At the ML-r2SCAN+rVV10 level, CsNa₅Sb₂ (Immm, No. 71) shows a mh* of 0.96 mₑ.
According to ML-r2SCAN, MgSn3O4 (P213) has a mh* of 1.30 mₑ.
According to ML-r2SCAN+rVV10, LuSeCl (Pmmn) has a mh* of 0.61 mₑ.
At the ML-r2SCAN+rVV10 level, F₆H₃O₄SSb (P1̄, No. 2) shows a mh* of 24.6 mₑ.
At the ML-r2SCAN level, AcBiHLi (P3m1, No. 156) shows a mh* of 0.54 mₑ.
According to ML-r2SCAN+rVV10, AgPbCl3 (P21) has a mh* of 2.52 mₑ.
According to ML-r2SCAN, TlSr2NbO6 (I4/m) has a mh* of 1.73 mₑ.
At the ML-r2SCAN level, CaHfO₈P₂ (C2/c, No. 15) shows a mh* of 4.3 mₑ.
According to ML-r2SCAN, Cs3IrF7 (Cm) has a mh* of 24.8 mₑ.
According to ML-r2SCAN, Cs2Sn2Te3 (I213) has a mh* of 0.69 mₑ.
At the ML-r2SCAN level, Cr₂Hg₄Mo₄O₂₂Pb (Pmn2₁, No. 31) shows a mh* of 8.4 mₑ.
At the ML-r2SCAN level, Gd₄H₉NO₁₃ (P2₁, No. 4) shows a mh* of 13.2 mₑ.
According to ML-r2SCAN, Al₃Dy₅O₁₂ (Ia3̄d, No. 230) has a mh* of 3.5 mₑ.
According to ML-r2SCAN, MgO₄Y₂ (P6₃/mmc, No. 194) has a mh* of 2.06 mₑ.
According to ML-r2SCAN, FO₄TbW (P2₁/c, No. 14) has a mh* of 3.8 mₑ.
At the ML-r2SCAN+rVV10 level, C₈H₆Cl₂CuN₂ (P1, No. 1) shows a mh* of 11.0 mₑ.
At the ML-r2SCAN+rVV10 level, I₄Mg₆S₃Se (P3, No. 143) shows a mh* of 2.37 mₑ.
According to ML-r2SCAN+rVV10, Cl₄KOSc (C2, No. 5) has a mh* of 4.3 mₑ.
At the ML-HSE06 with spin-orbit coupling where it matters, averaged at 300 K, over all directions level, Hg₂InNaS₄ (I4̄2m, No. 121) shows an average hole effective mass (HSE06) of 0.89 mₑ.
At the ML-r2SCAN+rVV10 level, BLi₁₉O₄Se₁₂ (P1̄, No. 2) shows a mh* of 1.56 mₑ.
According to ML-r2SCAN, GeSiTe₃ (P1̄, No. 2) has a mh* of 1.12 mₑ.
According to ML-r2SCAN+U, FeMo₂O₄ (Fd3̄m, No. 227) has a mh* of 4.7 mₑ.
At the ML-r2SCAN level, MgO₅Sr₄ (I4/m, No. 87) shows a mh* of 1.78 mₑ.
At the ML-r2SCAN+rVV10 level, H₃₆C₂₄Br₂O₃F₄ (Pnma, No. 62) shows a mh* of 12.9 mₑ.
According to ML-HSE06 with spin-orbit coupling where it matters, averaged at 300 K, over all directions, Cu₂MgSe₄Si (Pmn2₁, No. 31) has an average hole effective mass (HSE06) of 0.86 mₑ.
According to ML-r2SCAN, Cu₃La₅Li₃O₁₂ (Pm, No. 6) has a mh* of 1.96 mₑ.
At the ML-r2SCAN+rVV10 level, F₂OZr (C222₁, No. 20) shows a mh* of 3.23 mₑ.
At the ML-r2SCAN level, Ce₂N₂S (P3̄m1, No. 164) shows a mh* of 1.23 mₑ.
At the ML-r2SCAN+rVV10 level, CsSCN (Pnma) shows a mh* of 4.3 mₑ.
According to ML-r2SCAN+rVV10, Br₅Tl₃Zn (I4/mcm, No. 140) has a mh* of 1.19 mₑ.
According to ML-r2SCAN, CaLaN₃Th (P2₁/m, No. 11) has a mh* of 1.13 mₑ.
According to ML-r2SCAN, Ag₃F₃Mo₂O₆ (P6₃/mmc, No. 194) has a mh* of 4.8 mₑ.